Estimates from a network trained on simulations for materials that may not exist (not simulated directly).

Within ML-r2SCAN+rVV10, Ag–Zn–Te–Se glass (19 at.% Ag, 11 at.% Zn, 48 at.% Te and 22 at.% Se) (remark: a learned potential made the glass) is found to have a per-atom formation energy of -0.05 eV atom⁻¹.
germanium yttrium oxide glass (Y/(Ge+Y) = 0.15) was studied in ML-r2SCAN+rVV10 (remark: a learned potential made the glass), where its per-atom formation energy equals -1.99 eV atom⁻¹.
amorphous Si55Sr21Al13Y11 oxynitride with 58% N was studied in ML-r2SCAN+rVV10 (remark: a learned potential made the glass), where its per-atom formation energy equals -2.08 eV atom⁻¹.
Within ML-r2SCAN, glassy Ni–Co–B (46 at.% Ni, 39 at.% Co and 15 at.% B) (remark: a learned potential made the glass) is found to have a per-atom formation energy of 0.04 eV atom⁻¹.
SiAlCaOx glass (Si:Al:Ca = 60:27:13) was studied in ML-r2SCAN+rVV10 (remark: a learned potential made the glass), where its per-atom formation energy equals -3.09 eV atom⁻¹.
Sc–La–Te glass (22 at.% Sc, 15 at.% La and 63 at.% Te) was studied in ML-r2SCAN+rVV10 (remark: a learned potential made the glass), where its per-atom formation energy equals -1.08 eV atom⁻¹.
Within ML-r2SCAN+rVV10, Y-Ba-O-N glass (cation ratio Y:Ba = 72:28, N/(N+O) = 0.42) (remark: a learned potential made the glass) is found to have a per-atom formation energy of -2.56 eV atom⁻¹.
Within ML-r2SCAN+rVV10, Sr-Si-Zr-O-N glass (cation ratio Sr:Si:Zr = 49:39:12, N/(N+O) = 0.14) (remark: a learned potential made the glass) is found to have a per-atom formation energy of -3.00 eV atom⁻¹.
Within ML-r2SCAN+rVV10, Ge–Sb–Se glass (25 at.% Ge, 12 at.% Sb and 63 at.% Se) (remark: a learned potential made the glass) is found to have a per-atom formation energy of -0.19 eV atom⁻¹.
hafnium yttrium magnesium oxide glass (Y/(Hf+Y+Mg) = 0.15, Mg/(Hf+Y+Mg) = 0.05) was studied in ML-r2SCAN+rVV10 (remark: a learned potential made the glass), where its per-atom formation energy equals -3.74 eV atom⁻¹.
Within ML-r2SCAN+rVV10, NbBOx glass (Nb:B = 55:45) (remark: a learned potential made the glass) is found to have a per-atom formation energy of -2.70 eV atom⁻¹.
glassy Ni–Co–Ga (64 at.% Ni, 23 at.% Co and 13 at.% Ga) was studied in ML-r2SCAN (remark: a learned potential made the glass), where its per-atom formation energy equals 0.00 eV atom⁻¹.
Within ML-r2SCAN+rVV10, amorphous Al89Hf11 oxynitride with 48% N (remark: a learned potential made the glass) is found to have a per-atom formation energy of -2.32 eV atom⁻¹.
Within ML-r2SCAN+rVV10, ZnSiTiOx glass (Zn:Si:Ti = 51:26:23) (remark: a learned potential made the glass) is found to have a per-atom formation energy of -2.47 eV atom⁻¹.
glassy Al–La (78 at.% Al and 22 at.% La) was studied in ML-r2SCAN (remark: a learned potential made the glass), where its per-atom formation energy equals -0.20 eV atom⁻¹.
amorphous N61B13Co11Ni15 was studied in ML-r2SCAN (remark: a learned potential made the glass), where its per-atom formation energy equals -0.07 eV atom⁻¹.
amorphous Se86Si14 oxide was studied in ML-r2SCAN+rVV10 (remark: a learned potential made the glass), where its per-atom formation energy equals -1.28 eV atom⁻¹.
Within ML-r2SCAN+rVV10, As–Te–S glass (46 at.% As, 24 at.% Te and 30 at.% S) (remark: a learned potential made the glass) is found to have a per-atom formation energy of 0.03 eV atom⁻¹.
Within ML-r2SCAN+rVV10, TiH glass (atomic ratio Ti:H = 60:40, mass density 1.873 g cm⁻³) (remark: a learned potential made the glass) is found to have a per-atom formation energy of -0.28 eV atom⁻¹.
Within ML-r2SCAN+rVV10, Co–Ge–Se glass (8 at.% Co, 27 at.% Ge and 65 at.% Se) (remark: a learned potential made the glass) is found to have a per-atom formation energy of -0.23 eV atom⁻¹.
Within ML-r2SCAN+rVV10, amorphous Sn82Si18 oxide (remark: a learned potential made the glass) is found to have a per-atom formation energy of -1.91 eV atom⁻¹.
Within ML-r2SCAN+rVV10, GaAlSnOx glass (Ga:Al:Sn = 65:21:14) (remark: a learned potential made the glass) is found to have a per-atom formation energy of -2.20 eV atom⁻¹.
ZnAlWOx glass (Zn:Al:W = 58:24:18) was studied in ML-r2SCAN+rVV10 (remark: a learned potential made the glass), where its per-atom formation energy equals -2.16 eV atom⁻¹.
Within ML-r2SCAN+rVV10, BaAlSrLaOx glass (Ba:Al:Sr:La = 34:32:23:11) (remark: a learned potential made the glass) is found to have a per-atom formation energy of -3.20 eV atom⁻¹.